Estimates for ideal, clean interfaces

Task: estimate the ML-r²SCAN+rVV10 result for cubic LaH2(111) grown on orthorhombic KCuO2(010) (remark: this method failed a lab check: work of separation).
Answer: work of separation 2.11 J/m²

Q: What does ML-r²SCAN+rVV10 give for cubic YPd3(100) grown on orthorhombic CoB(210)?
A: The work of separation is 3.8 J/m².

Task: estimate the ML-r²SCAN+rVV10 result for the Ti-terminated Ti5Si3(10−11) (Mn5Si3 type)/In(101) interface (remark: this method has passed no lab check, and failed one on pairs that react).
Answer: work of separation 2.44 J/m²

Q: What does ML-r²SCAN+rVV10 give for Ba(110) on HfSi(111) (FeB structure) (remark: this method has passed no lab check, and failed one on pairs that react)?
A: The work of separation is 1.59 J/m².

Task: estimate the ML-r²SCAN+rVV10 result for Pm-3m TmMg(110) on P63/mmc Lu(0001).
Answer: work of separation 2.39 J/m²

Q: What does ML-r²SCAN+rVV10 give for tetragonal MnGa(001) grown on orthorhombic Cr3C2(100)?
A: The work of separation is 5.16 J/m².

Q: What does ML-r²SCAN+rVV10 give for orthorhombic Ag3Sn(001) grown on cubic YSb(100)?
A: The work of separation is 1 J/m².

Task: estimate the ML-r²SCAN+rVV10 result for hexagonal Ti2AlN(0001) grown on hexagonal TaSi2(0001).
Answer: work of separation 4.85 J/m²

Task: estimate the ML-r²SCAN+rVV10 result for hexagonal Ti(10-10) grown on monoclinic Ni3Sn4(100).
Answer: work of separation 3.88 J/m²

Task: estimate the ML-r²SCAN+rVV10 result for P4/mmm NbIr(110) on P-3m1 La2O3(0001) (remark: this method failed a lab check: work of separation).
Answer: work of separation 1.95 J/m²

Task: estimate the ML-r²SCAN+rVV10 result for cubic Nb3Au(100) grown on cubic TbMg(100).
Answer: work of separation 3.36 J/m²

Task: estimate the ML-r²SCAN+rVV10 result for hexagonal Os(0001) grown on rhombohedral GaF3(01-12) (remark: this method failed a lab check: work of separation).
Answer: work of separation 0.84 J/m²

Task: estimate the ML-r²SCAN+rVV10 result for P-6m2 ZrTe(10-10) on Fd-3m LuRh2(110).
Answer: work of separation 1.98 J/m²

Task: estimate the ML-r²SCAN+rVV10 result for P6/mmm ThNi2(10-10) on R-3c CaCO3(10-14) (remark: this method failed a lab check: work of separation).
Answer: work of separation 1.02 J/m²

Task: estimate the ML-r²SCAN+rVV10 result for hexagonal La(0001) grown on cubic Rb2PtCl6(110) (remark: this method failed a lab check: work of separation).
Answer: work of separation 2.5 J/m²

Task: estimate the ML-r²SCAN+rVV10 result for orthorhombic BeAl2O4(100) grown on rhombohedral Th3N4(0001).
Answer: work of separation 2.23 J/m²

Task: estimate the ML-r²SCAN+rVV10 result for the ZrO2(111) (baddeleyite structure)/Sr(001) interface (remark: this method failed a lab check: a work of adhesion's change between two substrates).
Answer: work of separation 0.83 J/m²

Q: What does ML-r²SCAN+rVV10 give for cubic NiSi2(110) grown on tetragonal Rb2HgO2(001) (remark: this method failed a lab check: work of separation)?
A: The work of separation is 0.35 J/m².

Q: What does ML-r²SCAN+rVV10 give for orthorhombic V3B4(001) grown on cubic HoTe(100)?
A: The work of separation is 2.44 J/m².

Task: estimate the ML-r²SCAN+rVV10 result for tetragonal CoPt(101) grown on rhombohedral Ni3C(10-14).
Answer: work of separation 3.88 J/m²

Task: estimate the ML-r²SCAN+rVV10 result for hexagonal AuSn(10-11) grown on tetragonal RuO2(110).
Answer: work of separation 1.75 J/m²

Q: What does ML-r²SCAN+rVV10 give for hexagonal YSi2(10-11) grown on hexagonal WB2(0001)?
A: The work of separation is 3.9 J/m².

Task: estimate the ML-r²SCAN+rVV10 result for tetragonal PbTiO3(100) grown on tetragonal ThCl4(100).
Answer: work of separation 0.24 J/m²

Q: What does ML-r²SCAN+rVV10 give for the SiO2(101) (α-cristobalite structure)/Cu3Au(111) interface (remark: this method failed a lab check: a work of adhesion's change between two substrates)?
A: The work of separation is 0.3 J/m².

Q: What does ML-r²SCAN+rVV10 give for P6/mmm ScB2(10-11) on P42/mnm MgH2(110) (remark: this method failed a lab check: work of separation)?
A: The work of separation is 1.6 J/m².

Q: What does ML-r²SCAN+rVV10 give for the TiN(001) (rock salt type)/Ga(010) interface (remark: this method has passed no lab check, and failed one on pairs that react)?
A: The work of separation is 1.24 J/m².

Q: What does ML-r²SCAN+rVV10 give for I4/mmm TiAl3(001) on P63/mmc LaSeF(10-10) (remark: this method failed a lab check: work of separation)?
A: The work of separation is 0.8 J/m².

Task: estimate the ML-r²SCAN+rVV10 result for cubic Th(100) grown on cubic ScS(100).
Answer: work of separation 1.82 J/m²

Q: What does ML-r²SCAN+rVV10 give for hexagonal ScB2(10-11) grown on tetragonal WSi2(110)?
A: The work of separation is 3.53 J/m².

Q: What does ML-r²SCAN+rVV10 give for orthorhombic Ti3B4(001) grown on cubic MgPd(110)?
A: The work of separation is 2.58 J/m².

Task: estimate the ML-r²SCAN+rVV10 result for cubic Ca(111) grown on hexagonal HfB2(10-11).
Answer: work of separation 2.02 J/m²

Task: estimate the ML-r²SCAN+rVV10 result for the ZnO(10−10) (wurtzite type)/CuZn(110) interface (remark: this method failed a lab check: a work of adhesion's change between two substrates).
Answer: work of separation 1.4 J/m²